Neural-network predictions for materials that may not exist (not first-principles results)

Si1−xGex (x = 0.46875)/Si1−xGex (x = 0.1875) heterojunction, pseudomorphic on Ge(110) by ML-HSE06 + spin-orbit coupling (remark: this method failed a lab check) -> barrier height for holes going from Si0.53125Ge0.46875 to Si0.8125Ge0.1875 0.15 eV
Ta4ZnB (P4/mcc) by ML-r2SCAN -> formation enthalpy -0.32 eV/atom